At the ML-r²SCAN level, SnBi₂TeO₄ (P1, triclinic) shows a highest shear-mode piezoelectric charge coefficient of 130 pC/N.
At the ML-r²SCAN level, Y4Ti3NbAl3N (P63/mmc) shows a second-order elastic constant C33 of 163 GPa.
At the ML-r²SCAN level, Ca₉Ga₆Si₂Ir₃Au₁₂ (C2/m, monoclinic) shows a best-axis ρλ of 15.6 ×10⁻¹⁶ Ω m².
At the ML-r²SCAN level, MgW2Ga5 (Immm) shows a wavelength of the dip in R(λ) of 507 nm.
At the ML-r2SCAN+U level, Sr₃MnPtO₇ (strontium manganese platinum oxide) (I4mm, tetragonal) shows a second-order elastic constant C44 of 73.8 GPa.
According to ML-r²SCAN, Ta₄GeRu (I4/m, tetragonal) has a θD of 328 K.
At the ML-r2SCAN+rVV10 with HSE06 band edges level, CeO₂ (111) deposited on Si₂N₂O (100) shows a band offset CBM(CeO₂) − CBM(Si₂N₂O) of -3.37 eV.
At the ML-HSE level, a molybdenum-on-vanadium substitution in V₂O₅ (vanadium oxide) (C2/m, monoclinic) (remark: further charges may be stable) shows a donor ionization energy (+1/0) of 0.70 eV.
According to ML-r2SCAN+rVV10, non-crystalline In₂O₃-BaO (46 mol% In₂O₃, balance BaO) (remark: a learned potential made the glass) has an average cation CN of 5.54.
At the ML-r2SCAN+rVV10 level, the Ba-La-Ni compound Ba₄La₃₆Ni₁₉ (P-6m2, hexagonal) shows a saturation magnetic polarisation Js of 0.019 T.
At the ML-r²SCAN level, Ca2Rh2Si (C2/c) shows a ρ·λ of 23.6 ×10⁻¹⁶ Ω m².
According to ML-r2SCAN+rVV10, Mn₂NbN₂Te₂ (R-3m, rhombohedral) has a cell volume per atom of 17.8 Å³ per atom.